Machine-learning estimates, not calculations

1. CdF2(110) grown on Li2Te(110): estimated r2SCAN+rVV10 work of separation 1.1 J/m^2
2. Ga(010) on B-ended ScB2(0001) (aluminium diboride structure): estimated r2SCAN+rVV10 (remark: this method has passed no lab check, and failed one on pairs that react) work of separation 3.1 J/m^2
3. Ni3C(10-14) grown on YIr2(111): estimated r2SCAN+rVV10 work of separation 4.1 J/m^2
4. Pnma SrZrO3(010) on Pm-3m Mg3NF3(100): estimated r2SCAN+rVV10 work of separation 2.6 J/m^2
5. ZnSnP2(110) grown on TiCoSb(110): estimated r2SCAN+rVV10 work of separation 2.6 J/m^2
6. P63/mmc La(0001) on R-3m MgAl2Se4(0001): estimated r2SCAN+rVV10 (remark: this method failed a lab check: work of separation) work of separation 0.8 J/m^2
7. I4/mmm In(001) on Pnnm InS(100): estimated r2SCAN+rVV10 (remark: this method failed a lab check: work of separation) work of separation 0.3 J/m^2
8. Ta2Ni(110) grown on HfSi2(010): estimated r2SCAN+rVV10 work of separation 5 J/m^2
9. Fm-3m Pt(111) on Fd-3m PrPt2(110): estimated r2SCAN+rVV10 work of separation 3.7 J/m^2
10. Ta2C(10-10) grown on SrHBr(001): estimated r2SCAN+rVV10 (remark: this method failed a lab check: work of separation) work of separation 0.8 J/m^2
11. Al(001) in contact with Al-terminated V2AlC(0001): estimated r2SCAN+rVV10 (remark: this method has passed no lab check, and failed one on pairs that react) work of separation 2.3 J/m^2
12. MoP(10-11) grown on Ti(10-10): estimated r2SCAN+rVV10 work of separation 4.7 J/m^2
13. Ni3P(100) grown on CaTe(100): estimated r2SCAN+rVV10 (remark: this method failed a lab check: work of separation) work of separation 1.5 J/m^2
14. Nb3Al2C(110) grown on cubic GeTe(110): estimated r2SCAN+rVV10 (remark: this method failed a lab check: work of separation) work of separation 2.1 J/m^2
15. BiPO4(10-10) grown on Rb2S5(001): estimated r2SCAN+rVV10 work of separation 0.5 J/m^2
16. LaB6(111) grown on Ba3V2O8(0001): estimated r2SCAN+rVV10 (remark: this method failed a lab check: work of separation) work of separation 0.8 J/m^2
17. P3121 IrGe4(10-10) on Fm-3m K2O(111): estimated r2SCAN+rVV10 (remark: this method failed a lab check: work of separation) work of separation 0.7 J/m^2
18. Fm-3m Al(110) on P63/mmc Os(10-11): estimated r2SCAN+rVV10 work of separation 4.6 J/m^2
19. Ni(001) in contact with WO2(111): estimated r2SCAN+rVV10 (remark: this method has passed no lab check, and failed one on pairs that react) work of separation 2.4 J/m^2
20. Pm-3m NbO(100) on Pm-3m MgAg(100): estimated r2SCAN+rVV10 work of separation 2.2 J/m^2
21. Ag2SiS3(001) grown on BaCl2(100): estimated r2SCAN+rVV10 work of separation 0.4 J/m^2
22. Ti3Ge(110) grown on Nb(100): estimated r2SCAN+rVV10 work of separation 3.6 J/m^2
23. CaGe2O5(010) grown on Pr2O2Se(0001): estimated r2SCAN+rVV10 work of separation 1.1 J/m^2
24. Pb(001) on NbSi2(11−21) (C40 structure): estimated r2SCAN+rVV10 (remark: this method has passed no lab check, and failed one on pairs that react) work of separation 1.4 J/m^2
25. P-3m1 TiTe2(0001) on C2/m Hf2Te(001): estimated r2SCAN+rVV10 work of separation 0.7 J/m^2
26. Ir(110) grown on NiSi2(111): estimated r2SCAN+rVV10 work of separation 4.4 J/m^2
27. Nb5Si3(110) grown on SrTl(111): estimated r2SCAN+rVV10 work of separation 2.1 J/m^2
28. Li(111) grown on tetragonal ZrO2(001): estimated r2SCAN+rVV10 (remark: this method failed a lab check: work of separation) work of separation 1.4 J/m^2
29. Ag2GeS3(100) grown on SrMg2Bi2(10-11): estimated r2SCAN+rVV10 work of separation 0.7 J/m^2
30. Pm-3m CuAu3(110) on Ibam Ba2ZnAs2(010): estimated r2SCAN+rVV10 (remark: this method failed a lab check: work of separation) work of separation 1.6 J/m^2
31. GeS(001) grown on GdAlO3(001): estimated r2SCAN+rVV10 work of separation 0.5 J/m^2
32. FePd(101) grown on TaRu(101): estimated r2SCAN+rVV10 work of separation 4.2 J/m^2